ML-DFT-r2SCAN gives a neutral vacancy on the O sublattice (V_O) in tetragonal Ba3F2O5Sc2 (I4/mmm, no. 139) a change in net spin moment caused by a single vacancy of 0.00 μ_B.